ML estimates for possibly hypothetical materials (not first-principles results).

Calculations on Ca2Pd4Bi3 [Cmce] with ML-r²SCAN yield a CIE L* of 76.